Surrogate-model predictions

* P63/mmc Ti(0001) on I4/mmm Bi2O2Se(112): ML-predicted r²SCAN+rVV10 (remark: this method failed a lab check: work of separation) interface separation energy 4.61 J m⁻²
* Cmc21 BaMgF4(010) on Fm-3m HgF2(111): ML-predicted r²SCAN+rVV10 interface separation energy 0.58 J m⁻²
* Cu₂HgGeS₄(110) (I4̄2m)/La₂Zr₂O₇(110) (Fd3̄m): ML-predicted r²SCAN+rVV10 interface separation energy 0.65 J m⁻²
* TaO₂(100) (P4₂/mnm)/YSi(001) (Cmcm): ML-predicted r²SCAN+rVV10 interface separation energy 1.54 J m⁻²
* Cu₂CdSiTe₄(001) (I4̄2m)/CdSe(100) (F4̄3m): ML-predicted r²SCAN+rVV10 interface separation energy 0.97 J m⁻²
* GaAs(110) (F4̄3m)/NiO(100) (Fm3̄m): ML-predicted r²SCAN+rVV10 interface separation energy 0.7 J m⁻²
* NbGa₃(001) (I4/mmm)/LuRh₂(100) (Fd3̄m): ML-predicted r²SCAN+rVV10 interface separation energy 3.8 J m⁻²
* Ni(100) (Fm3̄m)/FeNi₃(100) (Pm3̄m): ML-predicted r²SCAN+rVV10 interface separation energy 5.9 J m⁻²
* I4/mmm NbPd3(001) on Pmmn Cu3Sn(001): ML-predicted r²SCAN+rVV10 interface separation energy 3.34 J m⁻²
* NbP(001) (I4₁md)/AgInO₂(011̄2) (R3̄m): ML-predicted r²SCAN+rVV10 (remark: this method failed a lab check: work of separation) interface separation energy 2.84 J m⁻²
* TaB(111) (Cmcm)/TiN(100) (Fm3̄m): ML-predicted r²SCAN+rVV10 interface separation energy 2.25 J m⁻²
* I4/m Nb5Se4(100) on P-3m1 Nd2O2Se(0001): ML-predicted r²SCAN+rVV10 (remark: this method failed a lab check: work of separation) interface separation energy 0.45 J m⁻²